Estimates, from a fitted model

Columns: ML-estimated Debye temperature [kelvins]; ML-estimated highest phonon frequency [THz]; ML-estimated shear modulus [GPa]
Co5O12Y3: 560, 21.4, 90
Nd2O19W4Zr2: 360, 29.5, 46.5
Ta2V0.83Si3.17: 460, 14.8, 122
rhenium ditelluride (ReTe2): 170, 6.78, 27.1
As4BaBiO14Rb3: 280, 27.2, 22.3
I-43m Ru7Ta3: 330, 8.02, 103
EuNi13: 400, 9.43, 75
Cs0.2Rb0.8Ge: 150, 8.32, 7.3